Estimates, from a fitted model

# ML-estimated highest phonon frequency [cm⁻¹]; ML-estimated compression modulus [GPa]; ML-estimated Debye temperature [K]; ML-estimated heat conductivity [W/(cm K)]; ML-estimated temperature of fusion [K]
Ba0.96Sr0.04VSeO5F: 1001 51 304 0.0138 1061
GaPbO2: 586 125 274 0.394 1426
Ir5Pd2P2S: 494 230 249 0.140 1602
Gd0.86Eu0.14H3O3 (space group P6_3/m): 3387 69 379 0.0275 944
Zr5P2Ge2: 384 140 378 0.062 2245
Y3Fe5S12: 387 63 318 0.0291 1413
Sm2MnPtO6: 626 174 360 0.0246 1896
ErTmS3: 331 79 273 0.0153 1815
Ba2CoSeO6: 768 96 345 0.0206 1514
Ta1.9Nb0.1C0.92 (space group P-3m1): 659 262 420 0.450 3348
Ca3Nb2ZnO9: 811 146 479 0.0185 1928
Na3ScTl2O6: 513 96 378 0.0278 1502
TiFeBi0.74Sm0.26PbO6: 717 102 335 0.0157 1347
Ba2ErHoTe5: 179 37.1 178 0.0067 1725
Y1.02Nb2.98O6.91: 789 162 513 0.0291 2059
Li2CoMo2O8: 915 73 409 0.0215 1215
Na2Ni(WO4)2 (space group P-1): 915 89 371 0.0253 1405
LaO (space group Fm-3m): 308 130 355 0.425 2685
K4MgP2: 406 18.4 228 0.0150 993
NdFe2.85Sc0.15B4O12: 1302 169 543 0.053 1505
Fe(ClO3)3: 1169 22.8 266 0.0247 443
Ba2AgOsO6: 736 109 250 0.0126 1481
Na2TiSi3O9: 1092 78 594 0.0274 1343
NaCr(SnO3)2: 762 157 512 0.0417 1853
CaNiAs2O7: 949 85 435 0.0308 1477
P0.92Sb0.08: 494 29.3 307 0.057 874
Br4H10HfO5: 3075 16.0 206 0.0115 479
MgGeP2: 404 71 400 0.215 1318
Te0.92S0.08: 215 19.9 150 0.0119 645
CrSeH: 1640 34.5 256 0.051 907
KN12: 2215 12.7 237 0.0198 324
Sr3Si3Ge6N14: 999 141 548 0.055 1740